Rough figures, taken from calculations and perturbed at random

approximate HSE06 gives substitutional N on the O site neighboring substitutional Ti on the Hf site in HfO₂ (hafnium(IV) oxide) (space group Pca2₁) a (-2/-3) defect level above the top of the valence band of 5.89 eV.